Properties predicted by machine learning.

Hf₂PSe₂(0001) [No. 166] by ML-r2SCAN+rVV10 -> work function 5.26 eV
PrCsO₂ [No. 194] by ML-DFT-HSE06 (remark: 4f levels left out) -> estimated band gap 4.18 eV
AlSiSe₃ [No. 162], hydrogen incorporated on the selenium sublattice by ML-r2SCAN+rVV10 with HSE06 band edges (remark: further charges may be stable) -> transition level above valence band (+1/0) 1.12 eV
TiSeO₃ [No. 14] by ML-DFT-HSE06 -> estimated band gap 3.00 eV
W–Ge glass (44 at.% W and 56 at.% Ge) by ML-DFT-r2SCAN (remark: a learned potential made the glass) -> formation energy 0.36 eV/atom
SrH₆C₉S₇ [No. 22] by ML-r2SCAN+rVV10 -> hole mass 4.1 m_e
NpBa₂O₅(201) [No. 15] by ML-DFT-r2SCAN -> ionization energy 3.72 eV
Fe₄Zn₇Cd₃Se₁₅ [No. 8], neutral cadmium vacancy, at the Cd-rich extreme by ML-DFT-r2SCAN -> defect formation energy 1.37 eV
WZrCaO₆ [No. 163], migration of the calcium interstitial, ion charge: 2, path: the easiest by ML-r2SCAN on a learned potential's paths -> migration barrier 1.20 eV
Be₂SiGeAs₂P₂ [No. 186], temperature: 300 by ML-DFT-r2SCAN -> mean lattice thermal conductivity with one isotope of each element at 300 K by the Boltzmann equation in r2SCAN 74 W/(m K)
CrAgSnTe₃ [No. 11], nitrogen incorporated on the tellurium sublattice, under the most favorable growth conditions for the defect by ML-r2SCAN+rVV10 with HSE06 band edges (remark: further charges may be stable) -> formation energy with Fermi level in mid gap 2.28 eV
HfLu₄SeSO₆ [No. 64] by ML-DFT-r2SCAN -> bulk modulus 123 GPa
K₀.₅Na₀.₅TaO₃–Sr₀.₅Pb₀.₅Hf₀.₇₅Ti₀.₂₅O₃ heterointerface grown on BaZr₀.₅Ti₀.₅O₃(001) by an ML model of a dielectric-dependent hybrid with spin–orbit coupling (remark: this method failed a lab check) -> electron barrier from the first layer into the second 0.70 eV
NaTaO₃(001) covered by Pd(111) by ML-r2SCAN+rVV10 with HSE06 band edges -> electron barrier 0.81 eV
Pbam Ca2SnO4(111) on Pnma SnSe(100) by ML-r2SCAN+rVV10 with HSE06 band edges -> valence offset (film less substrate) -2.84 eV
LaCu₃As₄ [No. 121], migration of the copper interstitial, path: the easiest by ML-r2SCAN on a learned potential's paths -> migration barrier 0.21 eV